In place of calculations or measurements, all entries below give a machine-learned model's estimate of what the named method would yield. Some random noise has been added.

We consider the complex formed when the Co interstitial joins the vacancy-dopant cluster Sn3V in Ge (Fd-3m), for which the ML-predicted HSE06 capture energy (drop in energy on adding one neutral interstitial to the neutral cluster) is about 2.53 eV.
The ML-predicted HSE06 result for the pair binding strength (energy by which the neutral pair lies below its separate neutral constituents) of a single S interstitial and the Sc_i defect in adjacent positions in the Al2O3 (C2/m) lattice is 4.63 eV.
The ML-predicted HSE06 result for the overall binding energy of a cluster of two Bi and one Ge substituted next to a vacancy in Si (remark: all defects neutral) is about 4.3 eV.
[ML-predicted HSE06] The binding energy for a pair of adjacent defects in monoclinic ZrO2 comprising one P atom in place of a host O atom and one Fe atom in an interstitial position (remark: all defects neutral) is 3.52 eV.
The ML-predicted r2SCAN result for the segregation energy (dopant energy at the best interface site minus that inside the semiconductor) of the B_Si substitutional defect at the interface of Si(111) with an overlayer of NbGe2 (CrSi2 type) (remark: an idealized interface) is about -0.7 eV.
According to ML-predicted HSE06, the complex binding energy (sum of the two neutral formation energies minus that of the neutral pair) for ZnO (P63mc) with Li substituting for Zn sitting right next to an interstitial C atom equals about 2.2 eV.
Going by ML-predicted r2SCAN, the relaxed work of separation (cost per unit area of detaching the film, with the impurity on the more favourable face) for Mo2N(100) (anti-anatase structure) coated with Sn(100), with 6.0e14 atoms/cm² of B at the boundary (remark: not checked against measurements) should be 0.9 J/m2.
The ML-predicted r2SCAN functional places the segregation energy (dopant energy at the best interface site minus that inside the semiconductor) for one In atom in place of a host Ge atom at the interface that Ge(111) forms with Bi (remark: an idealized interface) at -0.78 eV.
The ML-predicted r2SCAN functional places the interface segregation energy (referenced to the dopant inside the semiconductor, negative if the best interface site attracts it) for a single Bi atom replacing Si at the interface of SiGe(001) with an overlayer of V (remark: an idealized interface) at -1.5 eV.
Modelling an overlayer of Ag(111) on B-ended CuAl2-type W2B(001) with 1/2 ML of C at the buried interface (remark: not checked against measurements) with ML-predicted r2SCAN, one finds that the relaxed work of separation is 1.3 J/m2.
The binding energy (drop in energy from two distant neutral defects to one neutral pair) for W occupying one Al site with one Cu atom in an interstitial position as its nearest neighbour in AlAs, according to ML-predicted HSE06, is 0.85 eV.
For the work of separation (relaxed, with the impurity staying on whichever surface gives the lower energy) for Zn(0001) on molybdenum disilicide-type MoSi2(110) with N at 0.38 monolayer coverage trapped beneath the film (remark: this method has passed no lab check, and failed one on pairs that react), the ML-predicted r2SCAN+rVV10 value is 1.2 J/m2.
ML-predicted r2SCAN | Zn(0001) on LiGaO2(100) (β-NaFeO2 structure) with C impurities at 3.2e14 cm⁻² trapped beneath the film (remark: not checked against measurements) | relaxed interfacial work of separation | about 1.5 J/m²
For reference, the ML-predicted r2SCAN film-substrate work of separation (including relaxation, with the impurity remaining on the surface where it is more stable) for Ag(001) on rock salt-type SrO(001) with Mn at 9.1 atoms per nm² where the two meet (remark: not checked against measurements) is 1.62 J/m2.
Question: For the product of one Au atom in an interstitial position falling into an empty Ge lattice site in SiGe, what is the binding energy (separated minus paired, all defects neutral) in ML-predicted HSE06? Answer: about 3.2 eV.
